Surrogate-model predictions

- alpha-quartz GeO2 (space group P3121), K_Ge-P_O complex: ML-predicted HSE06 binding energy (positive if they attract) (between neutral defects) 6.05 eV
- GaSb (space group F-43m), Ca migration by the vacancy mechanism, zinc-blende, on Ga's site, paired with a vacancy of Ga, charge -2: ML-predicted HSE06 migration barrier 2.02 eV
- In0.5Ga0.5As, with In and Ga in alternate (001) planes (the real alloy is mostly random), Hf on interstitial sites, q = 0: ML-estimated r2SCAN rate-limiting migration barrier 1.13 eV
- hexagonal La2O3, complex of As on the La sublattice and the Al-on-La substitution at nearest-neighbour separation: estimated HSE06 pair binding energy (Al_La(0) + As_La(0) → Al_La–As_La(0)) 0.38 eV
- HfO2 (space group Pca21), interstitial Hf next to Al on the Hf sublattice: ML-estimated HSE06 fixed-charge binding energy for Al_Hf(-1) + Hf_i(+1) → Al_Hf–Hf_i(0) 1.13 eV
- InGaZnO4 (space group P2/m), complex of Ba replacing a Zn atom and Ti substituting for Zn, an ordered alloy: estimated HSE06 binding energy with pair and constituents neutral 0.2 eV
- bixbyite In2O3, complex of a Ge_In substitution and substitutional Sc on the In sublattice: ML-estimated HSE06 neutral-state association energy 0.03 eV
- Y3Al5O12, Ge_int with charge 0, garnet: ML-estimated r2SCAN migration enthalpy 0.59 eV